crystal  method  unrelaxed separation energy per unit area [J/m^2]
monolayer PtSe2 on TiN(110)  ML-r2SCAN+rVV10  1.72
monolayer SnSe/Sb(0001)  ML-r2SCAN+rVV10  0.37
monolayer PtSe₂/Rh(100)  ML-r2SCAN+rVV10  1.95
monolayer SnO/Au(111)  ML-r2SCAN+rVV10  1.12
monolayer InSe on Zn(0001)  ML-r2SCAN+rVV10  0.35
monolayer MoSi2N4 on Td-WTe2  ML-r2SCAN+rVV10  0.26
monolayer BiOCl on RuO2(110)  ML-r2SCAN+rVV10  0.43
monolayer SnS/TiTe₂  ML-r2SCAN+rVV10  0.33
monolayer α-In₂Se₃ (octahedral In down)/W(111)  ML-r2SCAN+rVV10  4.30
monolayer GaSe/Bi(0001)  ML-r2SCAN+rVV10  0.23
monolayer HfS₂/Re(10-10)  ML-r2SCAN+rVV10  2.18
monolayer α-In₂Se₃ (octahedral In down)/NiSi₂(110)  ML-r2SCAN+rVV10  0.71
monolayer MoSSe (S side down) on RhTe2  ML-r2SCAN+rVV10  0.32
monolayer α-In₂Se₃ (tetrahedral In down)/Ti₂CCl₂  ML-r2SCAN+rVV10  0.22
monolayer PdSe₂/TaS₂  ML-r2SCAN+rVV10  0.31
monolayer PbI₂/HfSiS  ML-r2SCAN+rVV10  0.23